# Approximate values from a learned model for possibly hypothetical materials (not simulated directly)

- rhombohedral NiCo<sub>2</sub>MnSe<sub>6</sub> (space group R3): ML-HSE06 hybrid DFT estimated band gap 0.0 eV
- Bi2Mo3O12 (space group P21/c): ML-G0W0 with spin-orbit coupling estimated band gap 3.9 eV
- Ba2SrCr2O8 (space group P1): ML-HSE06 hybrid DFT estimated band gap 2.2 eV
- orthorhombic MnFe<sub>2</sub>O<sub>3</sub>F<sub>9</sub> (space group P2<sub>1</sub>2<sub>1</sub>2<sub>1</sub>): ML-HSE06 hybrid DFT estimated band gap 2.4 eV
- rhombohedral SbPbO<sub>3</sub> (space group R3): ML-HSE06 hybrid DFT estimated band gap 2.6 eV
- rhombohedral BiCoO<sub>3</sub> (space group R3): ML-HSE06 hybrid DFT estimated band gap 2.6 eV
- trigonal Ag<sub>4</sub>Be<sub>8</sub>Mn<sub>3</sub>O<sub>16</sub> (space group P-3m1): ML-HSE06 hybrid DFT estimated band gap 2.5 eV
- hexagonal Gd<sub>3</sub>Y<sub>2</sub>In<sub>2</sub>Sn<sub>3</sub>Pd<sub>5</sub> (space group P6<sub>3</sub>mc): ML-HSE06 hybrid DFT estimated band gap 0.0 eV
- Li15Mg3Cd3Si2As11 (space group C2/c): ML-DD-RSH-CAM with spin-orbit coupling estimated band gap 1.6 eV
- orthorhombic CsYCu<sub>2</sub>OI<sub>4</sub> (space group Pmma): ML-HSE06 hybrid DFT estimated band gap 3.3 eV
- ScSb3Te6 (space group P21/m): ML-G0W0 with spin-orbit coupling estimated band gap 0.6 eV
- monoclinic Be<sub>2</sub>Si<sub>2</sub>AsP<sub>3</sub> (space group C2): ML-HSE06 hybrid DFT estimated band gap 1.7 eV
- GaPSe2S2 (space group P222): ML-HSE06 hybrid DFT estimated band gap 2.7 eV
- orthorhombic Al<sub>8</sub>H<sub>3</sub>W<sub>2</sub>N<sub>13</sub> (space group P222<sub>1</sub>): ML-HSE06 hybrid DFT estimated band gap 3.0 eV
- trigonal Rb<sub>2</sub>Sr<sub>3</sub>Sb<sub>4</sub>Pb<sub>3</sub>O<sub>18</sub> (space group P-3m1): ML-HSE06 hybrid DFT estimated band gap 1.4 eV
- orthorhombic Zr<sub>2</sub>Hf<sub>3</sub>Sn<sub>5</sub>O<sub>15</sub> (space group Pmm2): ML-HSE06 hybrid DFT estimated band gap 2.4 eV